Surrogate-model predictions

We ran ML-predicted r²SCAN+rVV10 on the SiC (110) (F-43m)/GdAlO3 (100) interface and found that its interfacial work of separation is 3.15 J/m2.